{"formula": "sodium protactinium plutonium sulfide (Na4PaPu3S8)", "sg": "R-3m", "xc": "ML-DFT (r2SCAN)", "longitudinal sound speed [km/s]": 3.89}
{"formula": "La-Zn-Sn compound LaZn4Sn6", "sg": "I-42m", "xc": "ML-DFT (r2SCAN)", "longitudinal sound speed [km/s]": 3.31}
{"formula": "NaSr2Mg3Sn3C6", "sg": "Cmmm", "xc": "ML-DFT (r2SCAN)", "longitudinal sound speed [km/s]": 5.29}
{"formula": "scandium tantalum nitride (ScTa5N6)", "sg": "C2/m", "xc": "ML-DFT (r2SCAN)", "longitudinal sound speed [km/s]": 6.47}
{"formula": "titanium tantalum carbide (TiTa2C2)", "sg": "Immm", "xc": "ML-DFT (r2SCAN)", "longitudinal sound speed [km/s]": 6.17}
{"formula": "LuRe3Ag2BCl9O10", "sg": "P-3m1", "xc": "ML-DFT (r2SCAN)", "longitudinal sound speed [km/s]": 2.73}
{"formula": "Ga-Ni-In compound Ga6NiIn2", "sg": "P-62m", "xc": "ML-DFT (r2SCAN)", "longitudinal sound speed [km/s]": 3.61}
{"formula": "rubidium dysprosium manganese iodide (Rb7DyMn2I13)", "sg": "P3", "xc": "ML-r2SCAN+U+rVV10", "longitudinal sound speed [km/s]": 2.27}